* BaLi2CuV2O8 (P-1): ML-DFT-HSE06 electronic part of the relative permittivity (ε_el) 3.54
* KRbH8C6N18O6 (P-1): ML-DFT-HSE06 electronic part of the relative permittivity (ε_el) 2.58
* Al7InS12 (Cm): ML-DFT-HSE06 electronic part of the relative permittivity (ε_el) 4.75
* K2In4O7 (P-31m): ML-DFT-r2SCAN high-frequency dielectric constant ε_∞ (r2SCAN) 3.67
* Y8Ta6ZnBi8PbO42 (P1): ML-DFT-HSE06 electronic part of the relative permittivity (ε_el) 4.83
* RbErS2 (R-3m): ML-r2SCAN and r2SCAN+rVV10 electronic part of the relative permittivity (ε_el) 4.49
* CrZrNbO6 (P42nm): ML-DFT-HSE06 electronic part of the relative permittivity (ε_el) 5.04
* Sr2NdAg3Ge2Te7 (C2/m): ML-r2SCAN and r2SCAN+rVV10 electronic part of the relative permittivity (ε_el) 12.8
* SrC2O2N2 (R3c): ML-DFT-r2SCAN electronic part of the relative permittivity (ε_el) 3.06
* Cu2In2SiS6 (Cc): ML-DFT-r2SCAN electronic part of the relative permittivity (ε_el) 7.29
* LaYGaN3 (C2/c): ML-DFT-HSE06 electronic part of the relative permittivity (ε_el) 6.69
* Ba4Te3S (P2/c): ML-DFT-HSE06 electronic part of the relative permittivity (ε_el) 5.06
* Mg2HgZnTe4 (R3m): ML-DFT-r2SCAN electronic part of the relative permittivity (ε_el) 7.23
* Rb5H5Cl4F6 (P1): ML-DFT-HSE06 electronic part of the relative permittivity (ε_el) 2.07
* CrHfTiO7 (P-1): ML-DFT-r2SCAN electronic part of the relative permittivity (ε_el) 4.34
* DyAgSe2 (P2_12_12_1): ML-DFT-HSE06 electronic part of the relative permittivity (ε_el) 7.23
* Cs2Rb8Al10HfGe9O40 (P1): ML-DFT-HSE06 electronic part of the relative permittivity (ε_el) 2.47
* K2Al2Si3O10 (Fdd2): ML-DFT-r2SCAN high-frequency dielectric constant ε_∞ (r2SCAN) 2.30
* BeC4N4H10 (P21): ML-DFT-r2SCAN electronic part of the relative permittivity (ε_el) 2.42
* HfNb2Te2O11 (I4mm): ML-DFT-HSE06 electronic part of the relative permittivity (ε_el) 4.56
* BiMgGaS4 (Imma): ML-DFT-HSE06 electronic part of the relative permittivity (ε_el) 7.22
* AlRhF6 (R-3): ML-DFT-HSE06 electronic part of the relative permittivity (ε_el) 2.53
* MnV6H2O4Br2·2H2O (P-1): ML-DFT-HSE06 electronic part of the relative permittivity (ε_el) 4.38
* Rb2CuP (Cmcm): ML-HSEsol electronic part of the relative permittivity (ε_el) 5.28